Machine-learning estimates, not calculations

With estimated HSE06 hybrid DFT, we obtain for a pair made of Al incorporated on the Ga sublattice and K incorporated on the Ga sublattice in beta-Ga$_2$O$_3$ [C2/m, monoclinic] a binding energy (positive if they attract) (Al_Ga(0) + K_Ga(0) → Al_Ga–K_Ga(0)) of 0.24 eV.
With ML-estimated HSE06 hybrid DFT, we obtain for Mo on C's site next to interstitial H in 4H-SiC [P63mc] (remark: shallow levels aren't counted) a transition level above valence band (+3/+1) of 0.54 eV.
With estimated HSE06 hybrid DFT, we obtain for a pair made of Cu incorporated on the Zr sublattice and Sc incorporated on the Zr sublattice in monoclinic ZrO$_2$ [P2$_1$/c, monoclinic] (remark: shallow levels aren't counted) a transition level above valence band (-1/-2) of 1.39 eV.
Calculations on a pair made of a N interstitial defect and a Na interstitial defect in monoclinic HfO$_2$ with ML-HSE06 hybrid DFT (remark: shallow levels aren't counted) yield a transition level above valence band (0/-2) of 3.47 eV.
Calculations on a pair made of Cl incorporated on the O sublattice and Ge incorporated on the Al sublattice in corundum (Al$_2$O$_3$) with ML-estimated HSE06 hybrid DFT (remark: shallow levels aren't counted) yield a transition level above valence band (0/-1) of 7.09 eV.
With ML-HSE06 hybrid DFT, we obtain for a pair made of Nb incorporated on the Si sublattice and a Si-site vacancy in low quartz (SiO$_2$) (remark: shallow levels aren't counted) a transition level above valence band (0/-1) of 3.97 eV.
With ML-HSE06 hybrid DFT, we obtain for a pair made of Ag incorporated on the In sublattice and a Zn-site vacancy in InGaZnO$_4$ [P2/m, monoclinic] (ordered alloy structure) a binding energy (positive if they attract) (Ag_In(0) + v_Zn(+1) → Ag_In–v_Zn(+1)) of 0.92 eV.
Calculations on a pair made of Sn incorporated on the In sublattice and a vanadium interstitial defect in bixbyite In$_2$O$_3$ with ML-predicted HSE06 hybrid DFT yield a binding energy (positive if they attract) (Sn_In(+1) + vanadium_i(+3) → Sn_In–vanadium_i(+4)) of -0.98 eV.
With ML-HSE06 hybrid DFT, we obtain for a pair made of Ta incorporated on the Al sublattice and a Ni interstitial defect in wurtzite AlN [P6$_3$mc, hexagonal] a binding energy (positive if they attract) (Ta_Al(+2) + Ni_i(0) → Ta_Al–Ni_i(+2)) of 0.41 eV.
With estimated HSE06 hybrid DFT, we obtain for Al on Cd's site next to S on Te's site in zinc-blende CdTe [F-43m] a binding energy (positive if they attract) (Al_Cd(+1) + S_Te(0) → Al_Cd–S_Te(+1)) of 0.04 eV.
With ML-HSE06 hybrid DFT, we obtain for a pair made of Mn incorporated on the Ga sublattice and Na incorporated on the Ga sublattice in wurtzite GaN [P6$_3$mc, hexagonal] (remark: shallow levels aren't counted) a transition level above valence band (-2/-3) of 2.95 eV.
Calculations on a pair made of Ge at a substitutional site and a Be interstitial defect in diamond cubic Si with ML-predicted HSE06 hybrid DFT (remark: shallow levels aren't counted) yield a transition level above valence band (+2/0) of 0.49 eV.
Calculations on Sc migration by the vacancy mechanism in ZnTe [F-43m] (zinc-blende, on Zn's site, paired with a vacancy of Zn, charge -1) with ML-predicted r2SCAN meta-GGA yield a migration barrier of 1.33 eV.
Calculations on Nb on La's site next to a vacancy of O in rhombohedral LaAlO3 [R-3c] with ML-HSE06 hybrid DFT (remark: shallow levels aren't counted) yield a transition level below conduction band (+1/0) of 1.42 eV.
With ML-predicted HSE06 hybrid DFT, we obtain for a pair made of a Cl interstitial defect and a Li interstitial defect in cubic Y$_2$O$_3$ (remark: shallow levels aren't counted) a transition level above valence band (0/-1) of 5.61 eV.
With ML-HSE06 hybrid DFT, we obtain for Ga on Zr's site next to Re on Hf's site in HfZrO4 [Pc] (an ordered alloy) a binding energy (positive if they attract) (Ga_Zr(-1) + Re_Hf(+2) → Ga_Zr–Re_Hf(+1)) of 0.57 eV.